Estimated by a model fitted to DFT

ZrC(100) (Fm-3m)/MoO3(100) (Pnma) stack / estimated r2SCAN+rVV10 (remark: this method failed a lab check: work of separation) / work of separation: 1 J/m^2
PtSn(10-10) (P63/mmc)/LaRh(111) (Cmcm) stack / estimated r2SCAN+rVV10 / work of separation: 2.2 J/m^2
CrB4(001) (Pnnm)/MnPt(101) (P4/mmm) stack / estimated r2SCAN+rVV10 / work of separation: 3.8 J/m^2
RuAl(100) (Pm-3m)/AlGaAs2(100) (P-4m2) [zincblende (110)] stack / estimated r2SCAN+rVV10 (remark: this method failed a lab check: work of separation) / work of separation: 4.1 J/m^2
Pm-3m PrHg(111) on P-3m1 CaMg2N2(0001) / estimated r2SCAN+rVV10 (remark: this method failed a lab check: work of separation) / work of separation: 1.3 J/m^2
P63/mmc Dy(10-11) on R-3 YI3(0001) / estimated r2SCAN+rVV10 (remark: this method failed a lab check: work of separation) / work of separation: 0.7 J/m^2
interface between Ag(111) and NiSi(111) / estimated r2SCAN+rVV10 (remark: this method has passed no lab check, and failed one on pairs that react) / work of separation: 2.2 J/m^2
MgB2(0001) (P6/mmm)/Li(100) (Im-3m) stack / estimated r2SCAN+rVV10 / work of separation: 3.9 J/m^2
Pm-3m ScPt(110) on Fm-3m K2PdCl6(111) / estimated r2SCAN+rVV10 (remark: this method failed a lab check: work of separation) / work of separation: 1.8 J/m^2
Be(10-11) (P63/mmc)/CoB(210) (Pnma) stack / estimated r2SCAN+rVV10 / work of separation: 4.1 J/m^2
RbCl(100) (Fm-3m)/MgCN2(01-12) (R-3m) stack / estimated r2SCAN+rVV10 / work of separation: 0.3 J/m^2
NiSb2(010) (Pnnm)/MoSi2(101) (I4/mmm) stack / estimated r2SCAN+rVV10 / work of separation: 1.8 J/m^2
Ti2GaC(0001) (P63/mmc)/LiO(10-12) (P63/mmc) stack / estimated r2SCAN+rVV10 (remark: this method failed a lab check: work of separation) / work of separation: 9.1 J/m^2
MoS2(0001) (R3m)/K3Bi(0001) (P63/mmc) stack / estimated r2SCAN+rVV10 / work of separation: 0.4 J/m^2
La2SiO5(010) (P21/c)/Nb2O5(001) (C2/c) stack / estimated r2SCAN+rVV10 / work of separation: 1.5 J/m^2
Na2HgO2(001) (I4/mmm)/PbBr2(001) (Pnma) stack / estimated r2SCAN+rVV10 / work of separation: 0.3 J/m^2